Within ML-r²SCAN, from the Fermi surface, MnCd3 [P-6m2] is found to have a mean plasma energy ħω_p of 5.33 eV.